# ML-estimated Debye temperature of PrNb2Ge20: 230 K
# ML-estimated κ_L of Li2La5Sn7: 2.12 W/(m K)
# ML-estimated Debye temperature of Y2N: 360 K
# ML-estimated energy gap of TaAg3S4O14: 3.64 eV
# ML-estimated energy gap of ordered Ba0.5Ca0.5TiO3: 3.55 eV
# ML-estimated κ_L of Ca1.5Ni12.5As7: 1.38 W/(m K)
# ML-estimated ε_∞ of Na2Lu2ZnO5: 2.83
# ML-estimated Debye temperature of La3Rh22: 320 K
# ML-estimated temperature of fusion of EuBeGeS4: 1300 K
# ML-estimated refractive index of WCl5.76Ag0.24: 2.03
# ML-estimated energy gap of Ti2HZn3O6: 0.89 eV
# ML-estimated energy gap of Ni0.7Co0.3S: 0.22 eV